Neural-network predictions for real and hypothetical materials:

ML-DFT (r2SCAN) run on cesium tin arsenide CsSnAs (P63mc, #186), neutral Cs vacancy (VCs), μ_Cs at the Cs-rich limit finished: E_form = 1.7 eV
ML-DFT (r2SCAN) run on C10H8N2O5 (Ima2, #46) finished: modulus of rigidity (G) = 7 GPa
ML-DFT (r2SCAN) run on iron-hafnium-phosphorus glass (54 at.% Fe, 8 at.% Hf and 38 at.% P) (remark: a learned potential made the glass; the modulus is about 15% above a fully relaxed glass's) finished: elastic modulus = 152 GPa
ML-hybrid DFT (HSE06) run on SrCaTi2O6 (Pmc21) finished: predicted band gap = 3.9 eV
ML-DFT (r2SCAN) run on RhSn2/Ga2AsSb(001) contact finished: interface energy E_int = 0.7 J/m^2
ML-r²SCAN+rVV10 run on barium europium tin iodide Ba2EuSnI8 (C2/m, #12), (001) surface finished: E_surf = 0.2 J/m^2
ML-hybrid DFT (HSE06) run on amorphous La-doped SiO2 (16 cation % La) (remark: a learned potential made the glass) finished: predicted band gap Eg including band-tail states = 5.9 eV
ML-r²SCAN+rVV10 run on trigonal SiO2(10-10) covered by tetragonal CdGeAs2(110) (remark: this method failed a lab check) finished: work of separation = 1.6 J/m^2
ML-DFT (r2SCAN) run on face-centered cubic platinum, dilute Pd dopant finished: solution energy E_sol (elemental solute reference) = -0.2 eV
ML-DFT (r2SCAN) run on a-HfSiO4 covered by Ti3Pd (remark: a learned potential made the glass; this method failed a lab check) finished: gate electrode EWF = 4.0 eV
ML-DFT (r2SCAN) run on amorphous W69Si14La17 (remark: a learned potential made the glass; the modulus is about 15% above a fully relaxed glass's) finished: elastic modulus = 120 GPa
ML-r²SCAN+rVV10 run on amorphous La51B49 oxide (remark: a learned potential made the glass) finished: dens. = 4.9 g/cm3
ML-DFT (r2SCAN) run on Hf(CN2)F2 (P4/mmm, #123) finished: hole effective mass = 0.8 m₀
ML-hybrid DFT (HSE06) run on calcium palladium tin sulfide Ca2PdSnS6 (P21/c, #14), S vacancy (VS) (remark: further charges may be stable) finished: (+/0) defect level above the top of the valence band = 0.9 eV
ML-r²SCAN+rVV10 run on strontium mercury bromide SrHg5Br12 (C2/m, #12) finished: predicted band gap = 2.4 eV
ML-DFT (r2SCAN) run on Ti2Nb3Fe10Cu4Ag2 (P-3m1, #164) finished: predicted band gap = 0.0 eV
ML-r²SCAN+U+rVV10 run on NbO[BO2(OH)2](001) slab (P-1, #2) finished: ionization potential = 7.6 eV
ML-r²SCAN+rVV10 run on InSe(0001) (P-6m2) covered by cubic MgSe(100) (remark: this method failed a lab check) finished: work of separation = 0.3 J/m^2
ML-DFT (r2SCAN) run on RhAlWO6 (P-31c) finished: hole effective mass = 2.9 m₀
ML-r²SCAN+rVV10 with HSE06 band edges run on monolayer MoSe2 on Cu(100) (remark: this method failed a lab check) finished: n-type SBH = 0.7 eV
ML-r²SCAN+rVV10 run on KSr2Co2O2F5 (I4/mmm, #139) finished: predicted band gap = 1.1 eV
ML-r²SCAN+rVV10 run on Sb3P2NO3F18 (Pnma, #62), at T = 300 K finished: κ_lat without phonon-isotope scattering = 0.6 W/(m K)
ML-r²SCAN with hybrid band edges run on a-Al2Ca2O5 gate dielectric on Si (remark: a learned potential made the glass; this method failed a lab check) finished: conduction-edge offset (barrier for electrons) = 1.7 eV
ML-DFT (r2SCAN) run on zirconium iron silicide Zr2FeSi (Amm2, #38) finished: resistivity ρ at 300 K = 82 micro-ohm cm
ML-r²SCAN with HSE06 band edges run on copper tin phosphide Cu4SnP10 (R3m, #160), C on the P site (CP) (remark: further charges may be stable) finished: (0/-) defect level above the top of the valence band = 0.1 eV
ML-hybrid DFT (HSE06) run on yttrium copper selenide YCuSe2 (Pnma, #62), N on the Se site (NSe) (remark: further charges may be stable) finished: (0/-) defect level above the top of the valence band = 0.0 eV
ML-DFT (r2SCAN) run on MnCr2P6Rh20 (Fm-3m) (remark: without LO-TO splitting) finished: highest-frequency Γ mode without LO–TO splitting = 363 1/cm
ML-r²SCAN+rVV10 with HSE06 band edges run on hexagonal Dy(10-10) on orthorhombic TiO2(001) (remark: this method failed a lab check; 4f levels left out) finished: n-type SBH = 0.3 eV
ML-DFT (r2SCAN) run on Ca2GdO3 (P-3m1) finished: formation energy per atom = -3.1 eV per atom
ML-DFT (r2SCAN) run on Zn (zinc) (P63/mmc, #194), dilute In dopant finished: solution energy E_sol (elemental solute reference) = 0.5 eV
ML-r²SCAN with hybrid band edges run on a-Hf2Sc2O7 gate dielectric on Si (remark: a learned potential made the glass; this method failed a lab check) finished: conduction-edge offset (barrier for electrons) = 1.5 eV
ML-DFT (r2SCAN) run on La2Zn6Cu9N (Pnma) finished: free-carrier plasma frequency = 3.2 eV